Values estimated by a neural network for possibly hypothetical materials:

[ML-r²SCAN+rVV10] Cs2Au2P2Se6 (C2/m) (remark: without LO-TO splitting): highest-frequency Γ mode without LO–TO splitting = 497 cm-1
[ML-r²SCAN] FeCrS3 (Pnma) (remark: without LO-TO splitting): highest-frequency Γ mode without LO–TO splitting = 379 cm-1
[ML-r²SCAN] CaAl6HgO11 (P-1) (remark: without LO-TO splitting): highest-frequency Γ mode without LO–TO splitting = 893 cm-1
[ML-r²SCAN+rVV10] Sr3BeS4 (I-42m) (remark: without LO-TO splitting): highest-frequency Γ mode without LO–TO splitting = 482 cm-1
[ML-r²SCAN] Ca2TiSnO6 (R3) (remark: without LO-TO splitting): highest-frequency Γ mode without LO–TO splitting = 741 cm-1
[ML-PBEsol+U] NiAlTeO6 (Pc) (remark: without LO-TO splitting): highest-frequency Γ mode without LO–TO splitting = 785 cm-1
[ML-r²SCAN+rVV10] Sr15Tm2Te4Se16 (I4/m) (remark: without LO-TO splitting): highest-frequency Γ mode without LO–TO splitting = 190 cm-1
[ML-r²SCAN+rVV10] Tm3Ag3Sb4 (Pnna) (remark: without LO-TO splitting): highest-frequency Γ mode without LO–TO splitting = 179 cm-1
[ML-r²SCAN+rVV10] K2GdScS4 (P2/m) (remark: without LO-TO splitting): highest-frequency Γ mode without LO–TO splitting = 315 cm-1
[ML-r²SCAN] Dy3Mg6Cr2Pd16 (P4/n) (remark: without LO-TO splitting): highest-frequency Γ mode without LO–TO splitting = 263 cm-1
[ML-r²SCANh] MgAl4ZnPo8O24 (Cc) (remark: without LO-TO splitting): highest-frequency Γ mode without LO–TO splitting = 801 cm-1
[ML-r²SCAN+U] CsGdLu2FeO6 (Cc) (remark: without LO-TO splitting): highest-frequency Γ mode without LO–TO splitting = 634 cm-1
[ML-r²SCAN] La2Sn2O7 (Fd-3m) (remark: without LO-TO splitting): highest-frequency Γ mode without LO–TO splitting = 686 cm-1
[ML-r²SCAN] PaAlGeC2 (P-31m) (remark: without LO-TO splitting): highest-frequency Γ mode without LO–TO splitting = 752 cm-1
[ML-r²SCAN] Y4N2Te2S (C2/m) (remark: without LO-TO splitting): highest-frequency Γ mode without LO–TO splitting = 631 cm-1
[ML-r²SCAN+U+rVV10] CoNb2(P2O7)3 (P2_1/c) (remark: without LO-TO splitting): highest-frequency Γ mode without LO–TO splitting = 1326 cm-1
[ML-r²SCAN] Ba4Er4Ni3O15 (P4_332) (remark: without LO-TO splitting): highest-frequency Γ mode without LO–TO splitting = 696 cm-1
[ML-r²SCAN] CuGe3 (R-3m) (remark: without LO-TO splitting): highest-frequency Γ mode without LO–TO splitting = 256 cm-1
[ML-r²SCAN] GdMg2H7 (P4_12_12) (remark: without LO-TO splitting): highest-frequency Γ mode without LO–TO splitting = 1390 cm-1
[ML-r²SCAN+rVV10] Ag6TaVS8 (P-4m2) (remark: without LO-TO splitting): highest-frequency Γ mode without LO–TO splitting = 413 cm-1
[ML-HSEsol] La2YNb2SbO12 (C2/c) (remark: without LO-TO splitting): highest-frequency Γ mode without LO–TO splitting = 821 cm-1
[ML-r²SCAN] Li5AgSb2 (P-4m2) (remark: without LO-TO splitting): highest-frequency Γ mode without LO–TO splitting = 382 cm-1
[ML-r²SCAN] CuAl2-type FeSn2 (remark: without LO-TO splitting): highest-frequency Γ mode without LO–TO splitting = 230 cm-1
[ML-r²SCANh] SrWO4 (I4_1/a) (remark: without LO-TO splitting): highest-frequency Γ mode without LO–TO splitting = 946 cm-1
[ML-r²SCAN] BaWF6 (R-3m) (remark: without LO-TO splitting): highest-frequency Γ mode without LO–TO splitting = 613 cm-1
[ML-r²SCAN] Fe3Sn (Pm-3m) (remark: without LO-TO splitting): highest-frequency Γ mode without LO–TO splitting = 263 cm-1
[ML-r²SCAN+rVV10] Ca2Mg2O(BO3)2 (R-3m) (remark: without LO-TO splitting): highest-frequency Γ mode without LO–TO splitting = 1340 cm-1
[ML-r²SCAN+rVV10] CsSbS2 (R-3m) (remark: without LO-TO splitting): highest-frequency Γ mode without LO–TO splitting = 271 cm-1
[ML-r²SCAN] ScCoIn2 (Cmcm) (remark: without LO-TO splitting): highest-frequency Γ mode without LO–TO splitting = 231 cm-1
[ML-r²SCAN] NaClO4 (Cmcm) (remark: without LO-TO splitting): highest-frequency Γ mode without LO–TO splitting = 1192 cm-1
[ML-r²SCAN+U] Sr2FeGaO6 (P4/mmm) (remark: without LO-TO splitting): highest-frequency Γ mode without LO–TO splitting = 646 cm-1
[ML-r²SCAN] SnB2O4 (Ama2) (remark: without LO-TO splitting): highest-frequency Γ mode without LO–TO splitting = 1140 cm-1